Source of all values: a machine-learned model estimating the named method's output, not calculations or measurements. Some random noise has been added.

System: substitutional Ga on the Si site located at the Si(110)/HfGe boundary (remark: an idealized interface); functional: surrogate r2SCAN meta-GGA; bulk-to-interface transfer energy (dopant energy at the best interface site minus that in the semiconductor): -0.9 eV.
Entry for the Bi(0001)/anti-anatase-type Mo2N(100) junction incorporating 3.0 atoms of O per square nanometre (remark: this method has passed no lab check, and failed one on pairs that react): surrogate r2SCAN+rVV10 relaxed film-substrate work of separation = 0.87 J/m².
Note on substitutional Zn on the Si site at the PdH (relaxed from COD 1539199)/Si(111) interface (remark: an idealized interface): segregation energy with surrogate r2SCAN meta-GGA is -2.51 eV.
In this work, the film-substrate work of separation (including relaxation, with the impurity remaining on the surface where it is more stable) for W(110)/rock salt-type CaO(110) with Ti at 1/4 monolayer coverage between film and substrate (remark: not checked against measurements) at the surrogate r2SCAN meta-GGA level is about 2.8 J/m².
Checked the surrogate r2SCAN meta-GGA interfacial dopant segregation energy for an interface between a-AlO1.29N0.14 and Si(001) containing C on a host lattice site (remark: an idealized interface; a learned potential made the glass) and got -0.4 eV.
